Task: estimate the ML-r2SCAN result for tetragonal Eu2H2BrCl (space group P4mm, #99).
Answer: energy offset ΔE to the next same-spin valence band 0.000 eV

Q: What does ML-r²SCAN+rVV10 give for a neutral Au vacancy defect in hexagonal LaAuCa (space group P63/mmc, #194) (gold-rich environment)?
A: The unrelaxed defect formation energy is 2.44 eV.

Q: What does ML-r2SCAN give for MgB2C2 (space group Pnnm)?
A: The valence-band Fröhlich constant is 0.71.

Task: estimate the ML-r2SCAN result for monoclinic NaLiPrNdSi4O12 (space group C2/c, #15).
Answer: ionic dielectric constant ε_ion 5.5